Machine-learning estimates, not calculations

Task: estimate the ML-HSE06 result for the Fe_Al-Hf_Al complex in wurtzite AlN.
Answer: stabilization energy of the pair in Fe_Al(0) + Hf_Al(+1) → Fe_Al–Hf_Al(+1) 0.09 eV

Q: What does ML-HSE06 give for a nearest-neighbor pair of interstitial C and the Ge vacancy in germanium (remark: shallow levels aren't counted)?
A: The transition level below conduction band (0/-1) is 0.43 eV.

Task: estimate the ML-estimated HSE06 result for a complex of a Be_Zr substitution and Ti in place of one Zr atom in baddeleyite (ZrO2).
Answer: energy lowering upon pairing, Be_Zr(-2) + Ti_Zr(-1) → Be_Zr–Ti_Zr(-3) -0.17 eV

Q: What does surrogate HSE06 give for a complex of one Si atom in place of a host O atom and Cl at an interstitial site at nearest-neighbour separation in rhombohedral perovskite LaAlO3 (remark: shallow levels aren't counted)?
A: The transition level for +7/+6 relative to the VBM is 1.04 eV.

Task: estimate the surrogate HSE06 result for the nearest-neighbour pair of a single C atom replacing O and the V_In defect in bixbyite In2O3.
Answer: binding energy of the neutral pair 6.47 eV

Q: What does ML-predicted HSE06 give for a complex of oxygen in place of one silicon atom and a beryllium interstitial in diamond cubic Si (Fd-3m)?
A: The pair binding energy for a Fermi level at the valence band's top is 0.86 eV.

Task: estimate the estimated HSE06 result for the nearest-neighbour configuration of a single In atom replacing Si and Ta substituting for Si in sinoite (Si2N2O) (remark: shallow levels aren't counted).
Answer: +1/0 level below the conduction band minimum 6.2 eV

Task: estimate the surrogate HSE06 result for La on Hf's site next to interstitial vanadium (V, which isn't a vacancy) in monoclinic HfO2 (P21/c) (remark: shallow levels aren't counted).
Answer: transition level above valence band (0/-1) 4.23 eV

Q: What does ML-predicted r2SCAN give for As(i)(+3) in CaF2 (fluorite-type)?
A: The kinetic barrier to long-range diffusion is 1.94 eV.

Q: What does ML-predicted HSE06 give for C replacing a B atom paired with Li at a B site in h-BN (remark: shallow levels aren't counted)?
A: The +1/0 level relative to the VBM is 0.92 eV.

Q: What does ML-estimated HSE06 give for the P-on-Ga substitution as a nearest neighbour of the Ga_As substitutional defect in zinc-blende GaAs (F-43m)?
A: The stabilization energy of the pair in Ga_As(-2) + P_Ga(0) → Ga_As–P_Ga(-2) is 1.28 eV.

Q: What does ML-HSE06 give for As on the Si site beside an As_Ge substitution in zinc-blende SiGe (F-43m) (an ordered alloy)?
A: The E_B (neutral) is 0.44 eV.